These calculated values have been blurred a little, so none is exact

Within approximate HSE06, interstitial Cu in α-Al2O3 is found to have a +2/+1 charge-state transition energy above the VBM of 2.41 eV.
Within approximate HSE06, an oxygen vacancy beside aluminum in place of one hafnium atom in monoclinic HfO2 (remark: at or just beyond a band edge in HSE06) is found to have a thermodynamic -2/-3 level above the valence band of 5.69 eV.
Interstitial C next to interstitial H in 4H-SiC was studied in approximate HSE06, where its 0/-1 level, VBM-referenced equals 2.55 eV.
The Al_Zr-Mg_Zr complex in m-ZrO2 was studied in approximate HSE06 (remark: the host may rearrange around Al_Zr–Mg_Zr(0); the host may rearrange around Al_Zr–Mg_Zr(-1)), where its thermodynamic 0/-1 level above the valence band equals 1.22 eV.
A F_i interstitial in bixbyite In2O3 was studied in approximate HSE06 (remark: F_i(+1) can rearrange into a lower defect; F_i can rearrange into a lower defect), where its transition level for +1/0 relative to the VBM equals -0.39 eV.
Within approximate HSE06, Ge replacing an Y atom paired with an O interstitial in cubic Y2O3 (remark: Ge_Y–O_i(-1) is lower with its parts further apart) is found to have a thermodynamic -1/-3 level above the valence band of 3.65 eV.
Within approximate HSE06, the Mg_Si-Na_i complex in α-quartz SiO2 (remark: the host may rearrange around Mg_Si–Na_i(+2); the host may rearrange around Mg_Si–Na_i(+1)) is found to have a +2/+1 level relative to the VBM of 0.59 eV.